Estimates, from a fitted model

# ML-estimated band-gap energy [electronvolts]; ML-estimated Debye temperature [K]; ML-estimated average atomic volume [Å³]; ML-estimated room-temperature thermal conductivity [W m⁻¹ K⁻¹]; ML-estimated enthalpy of formation [eV/atom]
NaCdInTe₃: 1.7 142 33.4 0.60 -0.60
Na₂.₉₈K₀.₀₂Sb: 1.1 256 29.5 1.8 -0.52
Cs2NaLaI6: 4.0 108 47.2 0.42 -1.7
V₃Ir(CaO₄)₃: 1.9 387 13.32 2.6 -2.6
Ba₂BiAsO₆ (space group Cmc2₁, #36): 3.3 270 17.39 1.2 -2.3
Ga₂SbSe₄F₇: 2.6 207 19.22 1.1 -1.8
YPSe3O: 2.4 216 23.7 2.0 -1.5
AgSm(PSe3)2: 1.8 183 24.8 1.5 -0.69